# Predictions of a model fitted to DFT for real and hypothetical materials (not simulated directly)

## (100)-oriented ScRu2Sn surface (space group P4/mmm)
an ML model of the study of adsorption in HSE06 (starting from r2SCAN+rVV10's structures) results
CO adsorption energy (HSE06): -2.84 eV

## (101)-oriented Re2TcO7 surface (space group I-4m2)
ML-RPBE results
adsorption energy of atomic hydrogen at the GGA-RPBE level: -0.62 eV

## (100)-oriented U2Ru6Si surface (space group Fm-3m)
ML-r2SCAN meta-GGA results
*CO adsorption energy ΔE from r2SCAN: -2.43 eV

## RaAu2Bi4 (space group I4/mmm), (211) surface
ML-RPBE results
adsorption energy of atomic hydrogen at the GGA-RPBE level: 0.37 eV

## (101)-oriented GaPt2 surface (space group Immm)
ML-r2SCAN meta-GGA results
r2SCAN-calculated hydrogen adsorption energy ΔE_H: -0.47 eV

## (110)-oriented HfSbAs5 surface (space group Cmmm)
ML-r2SCAN meta-GGA results
r2SCAN-calculated nitrogen adsorption energy ΔE_N: 0.60 eV

## Ir2RuB2 (space group P4/mbm), (201) surface
ML-r2SCAN meta-GGA results
r2SCAN-calculated hydrogen adsorption energy ΔE_H: -0.53 eV

## (01-15)-oriented NbCo2Pd surface (space group R-3m)
ML-RPBE results
DFT-RPBE OH adsorption energy: -1.02 eV

## Rb3GeS3 (space group Ama2), (110) surface
an ML model of the study of adsorption in HSE06 (starting from r2SCAN's structures) results
CO adsorption energy (HSE06): -0.25 eV

## SrBa3GeSi (space group R-3m), (0001) surface
ML-RPBE results
adsorption energy of atomic hydrogen at the GGA-RPBE level: -0.17 eV

## (111)-oriented PtInSn surface (space group F-43m)
an ML model of the study of adsorption in HSE06+D4 (starting from r2SCAN's structures) results
energy of adsorption of hydrogen from D4-corrected HSE06: -0.09 eV

## (14-50)-oriented Y3Pd4 surface (space group R-3)
ML-BEEF-vdW, on RPBE's structures results
adsorption energy ΔE_H calculated with the BEEF-vdW functional: -0.47 eV

## (10-11)-oriented Hf2PdSe surface (space group P63/mmc)
ML-RPBE results
adsorption energy of atomic sulfur at the GGA-RPBE level: -2.85 eV

## (001)-oriented IrRhB surface (space group Fmmm)
ML-r2SCAN meta-GGA results
*HCOO adsorption energy ΔE from r2SCAN: -1.85 eV

## (110)-oriented Hf3Ta3GaGe surface (space group I-4)
ML-RPBE results
DFT-RPBE CO adsorption energy: -2.65 eV

## (010)-oriented Hf3SiC surface (space group Cmcm)
an ML model of the study of adsorption in HSE06 (starting from r2SCAN's structures) results
E_ad of H using HSE06: -1.18 eV

## (100)-oriented PdIn2 surface (space group Pa-3)
ML-r2SCAN meta-GGA results
r2SCAN-calculated hydrogen adsorption energy ΔE_H: 0.10 eV

## (100)-oriented TiRhSn surface (space group Pnma)
ML-RPBE results
adsorption energy of atomic sulfur at the GGA-RPBE level: -1.85 eV

## (11-2)-oriented Zr4N3 surface (space group C2/m)
ML-RPBE results
adsorption energy of atomic oxygen at the GGA-RPBE level: -2.44 eV

## Pd3Sb (space group Pmmn), (001) surface
ML-RPBE results
adsorption energy of atomic sulfur at the GGA-RPBE level: -0.66 eV

## (20-21)-oriented YAl3Ge3 surface (space group P63mc)
an ML model of the study of adsorption in HSE06 (starting from r2SCAN's structures) results
E_ad of H using HSE06: -0.28 eV

## (100)-oriented TaCrAl surface (space group Amm2)
an ML model of the study of adsorption in HSE06+D4 (starting from r2SCAN's structures) results
energy of adsorption of nitrogen from D4-corrected HSE06: -1.96 eV

## TaNbSe4 (space group C2/m), (001) surface
an ML model of the study of adsorption in HSE06+D4 (starting from r2SCAN's structures) results
energy of adsorption of hydrogen from D4-corrected HSE06: 0.52 eV

## (110)-oriented zinc silicon arsenide surface (space group I-42d)
an ML model of the study of adsorption in HSE06 (starting from r2SCAN+rVV10's structures) results
E_ad of O using HSE06: 0.41 eV

## (100)-oriented AlSiTe surface (space group P213)
an ML model of the study of adsorption in HSE06+D4 (starting from r2SCAN's structures) results
HSE06-D4 adsorption energy of OH: -1.18 eV

## (111)-oriented Ba3WP4 surface (space group Pbca)
an ML model of the study of adsorption in HSE06 (starting from r2SCAN's structures) results
CO adsorption energy (HSE06): -0.73 eV

## (110)-oriented zinc blende beryllium telluride surface
an ML model of the study of adsorption in HSE06 (starting from r2SCAN's structures) results
E_ad of F using HSE06: -0.06 eV

## (010)-oriented NiOsO4 surface (space group Cmmm)
ML-RPBE results
DFT-RPBE OOH adsorption energy: 4.30 eV

## Y3ScO6 (space group P21/m), (100) surface
an ML model of the study of adsorption in HSE06 (starting from r2SCAN's structures) results
E_ad of F using HSE06: 0.49 eV

## (001)-oriented Mg4RhCu3 surface (space group P4/mmm)
an ML model of the study of adsorption in HSE06+D4 (starting from r2SCAN's structures) results
energy of adsorption of oxygen from D4-corrected HSE06: -1.24 eV

## (001)-oriented CaZr3Ag3Pt surface (space group P4/mmm)
ML-RPBE results
DFT-RPBE CO adsorption energy: -0.86 eV

## (10-11)-oriented TbGa2 surface (space group P6/mmm)
ML-RPBE results
adsorption energy of atomic fluorine at the GGA-RPBE level: -1.67 eV